Rough figures, taken from calculations and perturbed at random

compound; case; functional; remark; (4-/6-) charge transition level above the VBM [eV]
baddeleyite-type HfO2; Hf vacancy paired with Sn at the Hf position; approximate HSE06 hybrid DFT; "Sn_Hf–v_Hf(-4) may not be converged; some electrons of Sn_Hf–v_Hf(-6) may be the host's own; Sn_Hf–v_Hf(-6) may not be converged; Sn_Hf–v_Hf can rearrange into a lower defect; the host may rearrange around Sn_Hf–v_Hf(-6)"; 4.77